NbSeSBr2 (P-1) by ML-r²SCAN+rVV10 -> effective mass of holes 2.69 m_e
Ag (elemental silver), single antimony impurity atom by ML-r²SCAN -> solution enthalpy referenced to the pure solute element 0.23 eV
CH8Cl3O3P (P21) by ML-r²SCAN+rVV10 -> electron effective mass 1.87 m_e
BMo7 (P4/mmm), (2 0 1)-oriented surface by ML-r²SCAN -> workfunction 4.27 eV
Ba2Mn(AsO4)2 (P21/c), (0 0 1)-oriented surface by ML-r²SCAN+U -> IP 4.63 eV
non-crystalline 67.7ZnO–26.5SiO2–5.8P2O5 (mol%) by ML-r²SCAN+rVV10 (remark: a learned potential made the glass) -> Young modulus 77 GPa
P63/mmc AgCoO2(10-14) on P-3m1 MgO2H2(0001) by ML-r²SCAN+rVV10 (remark: this method failed a lab check) -> W_sep 0.75 J m⁻²
interface between Sc3Si5 and GaAs(110) by ML-r²SCAN -> specific interfacial energy 0.17 J m⁻²
RuAs2 (ruthenium diarsenide) (Pnnm) by ML-r²SCAN -> static dielectric constant κ 32.1
ErAs on CdTe(001) by ML-r²SCAN -> specific interfacial energy 0.26 J m⁻²
CuInSnSe4 (I-4), Li in an interstitial position by an ML model of the study of a defect (r²SCAN, against HSE06's band edges) (remark: further charges may be stable) -> ΔE_f of the defect at midgap under optimal growth conditions for its formation 0.21 eV
non-crystalline Ga43As18Te39 by ML-HSE (remark: a learned potential made the glass) -> predicted band gap E_g excluding band-tail states 1.78 eV
La2O2(O2) (C2/m), I-for-O substitution by ML-DD-RSH-CAM (remark: further charges may be stable) -> (-/0) level relative to the valence band maximum 3.75 eV
Li5AlS4 (Pnma) by ML-r²SCAN+rVV10 -> B_0 39.9 GPa
Ca3Zn4Ge2 (C2/m), (001) surface by ML-RPBE -> RPBE E_ad(CO) -0.66 eV
CoNi3B2 (P6422), Co_Ni + Ni_Co antisite pair, charge: 0 by ML-r²SCAN -> formation energy of a close antisite pair 0.15 eV
SnLa2S4 homobilayer by ML-r²SCAN+rVV10 (remark: this method failed a lab check) -> work of separation W_sep 0.356 J m⁻²
Ho3Sc2S6 (C2/m) by ML-r²SCAN+rVV10 -> B_0 85 GPa
K2SeO3 (I4mm) by ML-r²SCAN+rVV10 -> effective mass of holes 3.4 m_e
BaAl4Sb2O12 (I4/m) by ML-r²SCAN -> ε_∞ 3.32
RbY2Au4 (I4/mmm) by ML-r²SCAN -> predicted E_gap 0.00 eV
non-crystalline 41.5Al2O3–46.2SiO2–12.3Ta2O5 (mol%) by ML-r²SCAN+rVV10 (remark: a learned potential made the glass) -> density ρ 3.79 g/cm3
Ni3O4 (C2/m) by ML-r²SCAN+U -> B_0 164 GPa
NbC(100) [Fm-3m]/CaZn2P2(0001) [P-3m1] by ML-r²SCAN+rVV10 with HSE06 band edges (remark: this method failed a lab check) -> E_c − E_F at the interface 0.87 eV